ML estimates for real and hypothetical materials:

1. a-Ta2Zr2O9–3C-SiC interface: ML-r2SCAN with hybrid band edges (remark: a learned potential made the glass; this method failed a lab check) CBO (Ta2Zr2O9 relative to 3C-SiC) 1.57 eV
2. a-Si0.6Hf0.4O2–InP interface: ML-r2SCAN with hybrid band edges (remark: a learned potential made the glass; this method failed a lab check) CBO (Si0.6Hf0.4O2 relative to InP) 3.72 eV
3. a-Mg2Nb2O7–MoS2 monolayer interface: ML-r2SCAN with hybrid band edges (remark: a learned potential made the glass; this method failed a lab check) CBO (Mg2Nb2O7 relative to MoS2) 1.60 eV
4. a-Si0.9Ho0.1O1.95–4H-SiC interface: ML-r2SCAN with hybrid band edges (remark: a learned potential made the glass; this method failed a lab check; 4f levels left out) CBO (Si0.9Ho0.1O1.95 relative to 4H-SiC) 2.66 eV
5. a-AlO1.09N0.27–Ge interface: ML-r2SCAN with hybrid band edges (remark: a learned potential made the glass; this method failed a lab check) CBO (Al1O1.09N0.27 relative to Ge) 2.39 eV
6. amorphous Zr0.9Dy0.1O1.95 on 4H-SiC: ML-r2SCAN with hybrid band edges (remark: a learned potential made the glass; this method failed a lab check; 4f levels left out) CBO (Zr0.9Dy0.1O1.95 relative to 4H-SiC) 0.28 eV
7. amorphous Sr0.7Al0.3O0.84N0.21 on InGaAs2: ML-r2SCAN with hybrid band edges (remark: a learned potential made the glass; this method failed a lab check) CBO (Sr0.7Al0.3O0.84N0.21 relative to InGaAs2) 1.79 eV
8. amorphous Zn0.8Zr0.2O0.87N0.22 on GaN: ML-r2SCAN with hybrid band edges (remark: a learned potential made the glass; this method failed a lab check) CBO (Zn0.8Zr0.2O0.87N0.22 relative to GaN) -0.22 eV